TiN(001) on La2SiO5(100) (X1 oxyorthosilicate structure) | ML-r2SCAN+rVV10 (remark: this method failed a lab check) | interfacial work of separation: 1.11 J m⁻²
PdSi (011) (MnP type) with a Mg (0001) overlayer | ML-r2SCAN+rVV10 (remark: this method failed a lab check) | interfacial work of separation: 1.94 J m⁻²
HfSi2 (101) (C49 type) with a TiN (001) overlayer | ML-r2SCAN+rVV10 (remark: this method failed a lab check) | interfacial work of separation: 1.61 J m⁻²
Sr-terminated SrSnO3 (010) (orthorhombic perovskite type) with a Ti (0001) overlayer | ML-r2SCAN+rVV10 (remark: this method failed a lab check) | interfacial work of separation: 2.22 J m⁻²
Au(001) on La2SiO5(100) (X1 oxyorthosilicate structure) | ML-r2SCAN+rVV10 (remark: this method failed a lab check) | interfacial work of separation: 0.84 J m⁻²
RhSi (001) (FeSi type) with a Ta (110) overlayer | ML-r2SCAN+rVV10 (remark: this method failed a lab check) | interfacial work of separation: 4.32 J m⁻²
NiSi2 (110) (fluorite type) with a Zn (0001) overlayer | ML-r2SCAN+rVV10 (remark: this method failed a lab check) | interfacial work of separation: 1.37 J m⁻²
ReB2 (11−20) (rhenium diboride type) with an Ir (001) overlayer | ML-r2SCAN+rVV10 (remark: this method failed a lab check) | interfacial work of separation: 5.91 J m⁻²
LaInO3 (010) (orthorhombic perovskite type) with an Au (001) overlayer | ML-r2SCAN+rVV10 (remark: this method failed a lab check) | interfacial work of separation: 1.57 J m⁻²
Nb2C (01−11) (anti-CdI2 type) with an Al3Sc (111) overlayer | ML-r2SCAN+rVV10 (remark: this method failed a lab check) | interfacial work of separation: 3.05 J m⁻²
NiGe (111) (MnP type) with a Ru (0001) overlayer | ML-r2SCAN+rVV10 (remark: this method failed a lab check) | interfacial work of separation: 3.73 J m⁻²
Al-terminated AlB2 (0001) (aluminium diboride type) with a TiN (001) overlayer | ML-r2SCAN+rVV10 (remark: this method failed a lab check) | interfacial work of separation: 1.56 J m⁻²
LaInO3 (100) (orthorhombic perovskite type) with an AgMg (110) overlayer | ML-r2SCAN+rVV10 (remark: this method failed a lab check) | interfacial work of separation: 1.63 J m⁻²
W(110) on OsB2(110) (ruthenium diboride structure) | ML-r2SCAN+rVV10 (remark: this method failed a lab check) | interfacial work of separation: 5.16 J m⁻²
Bi(0001) on Ni2Si(210) (Co2Si structure) | ML-r2SCAN+rVV10 (remark: this method failed a lab check) | interfacial work of separation: 1.23 J m⁻²
AgMg(110) on PbWO4(101) (scheelite structure) | ML-r2SCAN+rVV10 (remark: this method failed a lab check) | interfacial work of separation: 0.69 J m⁻²
Bi(0001) on Ni2B(112) (CuAl2 structure) | ML-r2SCAN+rVV10 (remark: this method failed a lab check) | interfacial work of separation: 1.72 J m⁻²
Au(001) on PdSi(111) (MnP structure) | ML-r2SCAN+rVV10 (remark: this method failed a lab check) | interfacial work of separation: 2.52 J m⁻²
PtSi (111) (MnP type) with a TiN (001) overlayer | ML-r2SCAN+rVV10 (remark: this method failed a lab check) | interfacial work of separation: 1.71 J m⁻²
NaTaO3 (001) (orthorhombic perovskite type) with an Ag (001) overlayer | ML-r2SCAN+rVV10 (remark: this method failed a lab check) | interfacial work of separation: 0.63 J m⁻²
SiO2 (111) (α-cristobalite structure) with a CuZn (110) overlayer | ML-r2SCAN+rVV10 (remark: this method failed a lab check) | interfacial work of separation: 0.57 J m⁻²
W-terminated W2B (001) (CuAl2 type) with an Ir (111) overlayer | ML-r2SCAN+rVV10 (remark: this method failed a lab check) | interfacial work of separation: 6.35 J m⁻²
MgTiO3 (0001) (ilmenite type) with an Au (111) overlayer | ML-r2SCAN+rVV10 (remark: this method failed a lab check) | interfacial work of separation: 0.74 J m⁻²
Be(0001) on LaInO3(100) (orthorhombic perovskite structure) | ML-r2SCAN+rVV10 (remark: this method failed a lab check) | interfacial work of separation: 1.98 J m⁻²